Values estimated by a neural network for possibly hypothetical materials.

When ordered CoAs0.5P0.5 (space group P2_1/m) is calculated with ML-DFT-r2SCAN, the ΔEf is -0.34 eV/atom. When CuIn2AsSe2 (space group I-4m2) is calculated with ML-DFT-r2SCAN, the ΔEf is -0.50 eV/atom.